Surrogate-model predictions

Q: What does estimated DFT-HSE06 give for F on O's site next to S on O's site in α-quartz SiO2 (space group P3221) (remark: shallow levels aren't counted)?
A: The (+1/+2) CTL above the VBM is 0.49 eV.

Task: estimate the ML-predicted DFT-HSE06 result for Si on the O site adjacent to Cu at an interstitial site (Si_O–Cu_i) in A-lanthana (remark: shallow levels aren't counted).
Answer: (+5/+7) CTL above the VBM 2.14 eV

Q: What does ML-predicted DFT-HSE06 give for Cl on the P site adjacent to Zn on the In site (ClP–ZnIn) in InP (indium phosphide)?
A: The binding energy (Cl_P^+2 + Zn_In^-1 ⇌ (Cl_P–Zn_In)^+1, energy released on pairing) is 0.95 eV.

Task: estimate the ML-predicted DFT-r2SCAN result for F hopping between interstitial positions in GaAs (gallium arsenide) (q=+1).
Answer: migration barrier 1.29 eV

Task: estimate the ML-predicted DFT-HSE06 result for Be on the Hf site adjacent to a vacancy on the O sublattice (BeHf–VO) in HfO2 (hafnia) (space group Pca21, No. 29).
Answer: binding energy (Be_Hf^-2 + V_O^+1 ⇌ (Be_Hf–V_O)^-1, energy released on pairing) 1.2 eV

Task: estimate the ML-DFT-HSE06 result for B on In's site next to Ge on In's site in CuAu-I ordered InGaAs2 (space group P-4m2) (an ordered alloy).
Answer: binding energy (n-type limit, EF = Ec, energy released on pairing) -0.12 eV

Q: What does ML-predicted DFT-HSE06 give for the Ga self-interstitial adjacent to Mn at an interstitial site (Ga_i–Mn_i) in GaN (gallium nitride)?
A: The binding energy (EF = Ev + Eg/2, energy released on pairing) is -0.01 eV.

Task: estimate the ML-DFT-HSE06 result for Be on the Si site adjacent to Sn on the Si site (BeSi–SnSi) in 4H-silicon carbide (remark: shallow levels aren't counted).
Answer: (−2/−1) CTL above the VBM 1.19 eV

Q: What does ML-DFT-HSE06 give for Cu on the Zr site adjacent to In on the Zr site (CuZr–InZr) in m-zirconium dioxide?
A: The binding energy (Fermi level at the host's own trapped hole's level, energy released on pairing) is 0.58 eV.

Task: estimate the surrogate DFT-HSE06 result for Na on the Al site adjacent to P on the Al site (NaAl–PAl) in theta-aluminum oxide (space group C2/m, No. 12) (remark: shallow levels aren't counted).
Answer: (0/+1) CTL above the VBM 0.75 eV

Task: estimate the ML-predicted DFT-HSE06 result for diffusion of the Ba_Ge-V_Ge complex in Ge (germanium) (q=+2).
Answer: migration barrier 2.3 eV

Q: What does ML-DFT-HSE06 give for Sn on Zn's site next to interstitial Li in ZnTe (space group F-43m)?
A: The binding energy (n-type limit, EF = Ec, energy released on pairing) is 0.23 eV.

Q: What does ML-predicted DFT-HSE06 give for Na on the Zr site adjacent to Zn on the Hf site (NaZr–ZnHf) in ordered Hf0.5Zr0.5O2 (space group Pc, No. 7) (alloy in an ordered configuration) (remark: shallow levels aren't counted)?
A: The (0/+1) CTL below the CBM is 4.87 eV.

Q: What does ML-estimated DFT-HSE06 give for As on the Sn site adjacent to Cd on the Sn site (AsSn–CdSn) in rutile tin dioxide?
A: The binding energy (As_Sn^+1 + Cd_Sn^-1 ⇌ (As_Sn–Cd_Sn)^0, energy released on pairing) is 0.97 eV.

Q: What does estimated DFT-HSE06 give for Pd on Si's site next to interstitial Cu in diamond cubic Si (space group Fd-3m) (remark: shallow levels aren't counted)?
A: The (−1/0) CTL above the VBM is 0.85 eV.

Q: What does ML-DFT-HSE06 give for Al on the Si site adjacent to Na on the Hf site (AlSi–NaHf) in HfSiO4 (hafnium silicate) (space group I41/amd, No. 141)?
A: The binding energy (Al_Si^-1 + Na_Hf^-3 ⇌ (Al_Si–Na_Hf)^-4, energy released on pairing) is -1.18 eV.

Task: estimate the ML-predicted DFT-HSE06 result for substitutional Cl adjacent to N at an interstitial site (Cl_C–N_i) in cubic diamond (carbon).
Answer: binding energy (Cl_C^+1 + N_i^-1 ⇌ (Cl_C–N_i)^0, energy released on pairing) 4.26 eV

Q: What does estimated DFT-r2SCAN give for Pd hopping between interstitial positions in CdTe (cadmium telluride) (q=0)?
A: The migration barrier is 0.4 eV.

Q: What does ML-DFT-HSE06 give for Nb on the Ti site adjacent to K at an interstitial site (Nb_Ti–K_i) in rutile (titanium dioxide) (remark: shallow levels aren't counted)?
A: The (+1/+2) CTL above the VBM is 3.15 eV.

Q: What does ML-estimated DFT-HSE06 give for As on the N site adjacent to Mn on the Al site (AsN–MnAl) in AlN (aluminum nitride) (remark: shallow levels aren't counted)?
A: The (−1/0) CTL above the VBM is 3.01 eV.

Q: What does ML-predicted DFT-HSE06 give for a vacancy on the O sublattice adjacent to Li at an interstitial site (V_O–Li_i) in ZnO (zinc oxide)?
A: The binding energy (V_O^0 + Li_i^+1 ⇌ (V_O–Li_i)^+1, energy released on pairing) is 0.1 eV.

Task: estimate the estimated DFT-HSE06 result for Fe at an interstitial site adjacent to H at an interstitial site (Fe_i–H_i) in hexagonal boron nitride (remark: shallow levels aren't counted).
Answer: (−1/0) CTL above the VBM 5.16 eV

Q: What does ML-predicted DFT-r2SCAN give for diffusion of the F_Si-V_Si complex in orthorhombic nickel monosilicide?
A: The migration barrier is 1.36 eV.

Q: What does ML-DFT-HSE06 give for Li on the In site adjacent to Y on the Zn site (LiIn–YZn) in InGaZnO4 (IGZO) (space group P2/m, No. 10) (alloy in an ordered configuration)?
A: The binding energy (p-type limit, EF = Ev, energy released on pairing) is 0.06 eV.